Surrogate-model predictions

According to surrogate r2SCAN+rVV10, Fm-3m Rh(111) on R3m KBrO3(11-20) (remark: this method failed a lab check: work of separation) has a work of separation W$_{sep}$ of 0.79 J m-2.
According to surrogate r2SCAN+rVV10, a film of Ba$_2$Nb$_5$O$_9$(001) [P4/mmm] on LiH(100) [Fm$\bar{3}$m] (remark: this method failed a lab check: work of separation) has a work of separation W$_{sep}$ of 1.39 J m-2.
At the surrogate r2SCAN+rVV10 level, a film of MoO$_2$(100) [P4$_2$/mnm] on Pd(110) [Fm$\bar{3}$m] shows a work of separation W$_{sep}$ of 1.68 J m-2.
According to surrogate r2SCAN+rVV10, a film of CrO$_2$(110) [P4$_2$/mnm] on CuAl(11$\bar{2}$) [C2/m] has a work of separation W$_{sep}$ of 2.41 J m-2.
According to surrogate r2SCAN+rVV10, P4/mmm TiAlN2(001) [rock salt (100)] on R-3m RbHoSe2(10-11) (remark: this method failed a lab check: work of separation) has a work of separation W$_{sep}$ of 0.65 J m-2.
According to surrogate r2SCAN+rVV10, a film of Ag$_3$Sn(001) [Pmmn] on LiRhO$_2$(10$\bar{1}$4) [R$\bar{3}$m] (remark: this method failed a lab check: work of separation) has a work of separation W$_{sep}$ of 1.49 J m-2.
At the surrogate r2SCAN+rVV10 level, a film of Co$_2$MnSi(110) [Fm$\bar{3}$m] on ZrB$_2$(0001) [P6/mmm] shows a work of separation W$_{sep}$ of 4.62 J m-2.
According to surrogate r2SCAN+rVV10, a film of Ag(111) [Fm$\bar{3}$m] on Pt$_2$Ge(11$\bar{2}$1) [P$\bar{6}$2m] has a work of separation W$_{sep}$ of 2.39 J m-2.